Machine-learning estimates, not calculations

The Cl_{i}–Cl_{i} center in cubic BAs (F-43m, No. 216) was studied in ML-HSE06 hybrid DFT, where its pairing energy for neutral pair from neutral constituents (positive = bound) equals 1.57 eV.
Manganese hopping between interstitial positions in Al2 O3 (R-3c, No. 167) (corundum, q=+2) was studied in surrogate HSE06 hybrid DFT, where its migration barrier equals 3.46 eV.
Within ML-estimated HSE06 hybrid DFT, the Ni_{C}–B_{Si} center in 4H-SiC (P6_3mc, No. 186) is found to have a pairing energy for p-type limit, EF = Ev (positive = bound) of 2.36 eV.
P migration by the interstitial mechanism in ZnTe (F-43m) (zinc-blende, charge +1) was studied in ML-r2SCAN meta-GGA, where its migration barrier equals 0.49 eV.
The H_{i}–C_{i} center in tungstenite (WS2) (P6_3/mmc, No. 194) was studied in ML-predicted HSE06 hybrid DFT (remark: shallow levels aren't counted), where its trap level Et − Ev (0/1−) equals 0.88 eV.
Within ML-predicted HSE06 hybrid DFT, the Mn_{i}–Be_{Ga} center in beta-Ga2O3 (C2/m, No. 12) (remark: shallow levels aren't counted) is found to have a trap depth Ec − Et (0/1−) of 0.01 eV.
The Vac_{Hf}–Ba_{Hf} center in monoclinic HfO2 (P2_1/c, No. 14) was studied in ML-estimated HSE06 hybrid DFT (remark: shallow levels aren't counted), where its trap level Et − Ev (2−/4−) equals 2.4 eV.
The Li_{Si}–C_{Si} center in quartz (SiO2) (P3_221, No. 154) was studied in ML-estimated HSE06 hybrid DFT (remark: shallow levels aren't counted), where its trap level Et − Ev (1−/2−) equals 3.74 eV.
Within ML-predicted HSE06 hybrid DFT, the Br_{N}–As_{N} center in wurtzite AlN (P6_3mc, No. 186) (remark: shallow levels aren't counted) is found to have a trap level Et − Ev (2+/0) of 4.26 eV.
B on C's site next to interstitial Mn in C (Fd-3m) was studied in surrogate HSE06 hybrid DFT, where its pairing energy for neutral pair from neutral constituents (positive = bound) equals 5.64 eV.
Within surrogate HSE06 hybrid DFT, the Ge_{i}–Sb_{Si} center in zinc-blende Si0.5Ge0.5 (modeled as an ordered alloy) is found to have a pairing energy for (Sb_{Si}–Ge_{i})^{•••} from Sb_{Si}^{•} + Ge_{i}^{••} (positive = bound) of -0.65 eV.
Within surrogate HSE06 hybrid DFT, manganese hopping between interstitial positions in Hf1 O4 Si1 (I4_1/amd, No. 141) (zircon-type, q=+2) is found to have a migration barrier of 0.44 eV.
Within surrogate HSE06 hybrid DFT, the Ni_{i}–Sn_{Ca} center in Ca1 F2 (Fm-3m, No. 225) (remark: shallow levels aren't counted) is found to have a trap level Et − Ev (2+/0) of 5.33 eV.
Within estimated r2SCAN meta-GGA, Vac_{Zn}-mediated Hf_{Zn} diffusion in S1 Zn1 (F-43m, No. 216) (zinc-blende, q=-2) is found to have a migration barrier of 1.61 eV.
Vac_{Si}-mediated Ba_{Si} diffusion in Si (Fd-3m, No. 227) (diamond-cubic, q=+2) was studied in ML-estimated HSE06 hybrid DFT, where its migration barrier equals 2.88 eV.
Within ML-predicted HSE06 hybrid DFT, the W_{Zr}–La_{Zr} center in m-ZrO2 is found to have a pairing energy for (La_{Zr}–W_{Zr})^{×} from La_{Zr}′ + W_{Zr}^{•} (positive = bound) of 0.42 eV.
The Co_{i}–Vac_{O} center in B1 MgO was studied in surrogate HSE06 hybrid DFT, where its pairing energy for (Vac_{O}–Co_{i})^{•} from Vac_{O}^{×} + Co_{i}^{•} (positive = bound) equals 0.99 eV.
The Zr_{Ga}–Hf_{Ga} center in alpha-GaN was studied in estimated HSE06 hybrid DFT (remark: shallow levels aren't counted), where its trap level Et − Ev (2+/1+) equals 3.01 eV.
Within estimated HSE06 hybrid DFT, the Vac_{Zn}–Ag_{Zn} center in wurtzite ZnO is found to have a pairing energy for neutral pair from neutral constituents (positive = bound) of 0.8 eV.
The Vac_{As}–As_{Ga} center in zinc-blende GaAs was studied in surrogate HSE06 hybrid DFT, where its pairing energy for (As_{Ga}–Vac_{As})^{•} from As_{Ga}^{×} + Vac_{As}^{•} (positive = bound) equals 1.67 eV.
Mg on In's site next to interstitial O in bixbyite In2O3 (Ia-3) was studied in ML-predicted HSE06 hybrid DFT, where its pairing energy for (Mg_{In}–O_{i})^{••} from Mg_{In}^{×} + O_{i}^{••} (positive = bound) equals 1.16 eV.
The Na_{Sn}–La_{Sn} center in rutile SnO2 was studied in ML-predicted HSE06 hybrid DFT, where its pairing energy for (La_{Sn}–Na_{Sn})^{×} from La_{Sn}^{×} + Na_{Sn}^{×} (positive = bound) equals 1.86 eV.
Within estimated HSE06 hybrid DFT, Hf on Ti's site next to Ta on Ti's site in tetragonal SrTiO3 (I4/mcm) is found to have a pairing energy for (Hf_{Ti}–Ta_{Ti})^{•} from Hf_{Ti}^{×} + Ta_{Ti}^{•} (positive = bound) of -0.13 eV.
Within estimated HSE06 hybrid DFT, the Ti_{Si}–Ca_{Si} center in β-Si3N4 (P6_3/m, No. 176) is found to have a pairing energy for n-type limit, EF = Ec (positive = bound) of -1.41 eV.
Within ML-HSE06 hybrid DFT, Li on In's site next to Mg on In's site in zinc-blende InP (F-43m) is found to have a pairing energy for neutral pair from neutral constituents (positive = bound) of 0.36 eV.
La migration by the vacancy mechanism in GaSb (F-43m) (zinc-blende, on Ga's site, paired with a vacancy of Ga, charge +3) was studied in estimated r2SCAN meta-GGA, where its migration barrier equals 2.03 eV.
Cr migration by the interstitial mechanism in BeO (P63mc) (wurtzite, charge 0) was studied in surrogate r2SCAN meta-GGA, where its migration barrier equals 1.09 eV.
Within ML-predicted HSE06 hybrid DFT, Al on Zr's site next to Re on Zr's site in HfZrO4 (Pc) (an ordered alloy) is found to have a pairing energy for (Al_{Zr}–Re_{Zr})′′′ from Al_{Zr}′ + Re_{Zr}′′ (positive = bound) of -0.09 eV.
Within surrogate HSE06 hybrid DFT, Br on O's site next to Na on Zr's site in ZrSiO4 (I41/amd) is found to have a pairing energy for (Br_{O}–Na_{Zr})^{••} from Br_{O}^{•} + Na_{Zr}^{•} (positive = bound) of 1.69 eV.
The Re_{B}–O_{N} center in h-BN (P6_3/mmc, No. 194) was studied in ML-predicted HSE06 hybrid DFT (remark: shallow levels aren't counted), where its trap depth Ec − Et (3+/2+) equals 5.03 eV.
The Cr_{i}–Sr_{La} center in hexagonal La2O3 was studied in ML-predicted HSE06 hybrid DFT, where its pairing energy for (Sr_{La}–Cr_{i})^{••} from Sr_{La}′ + Cr_{i}^{•••} (positive = bound) equals 0.73 eV.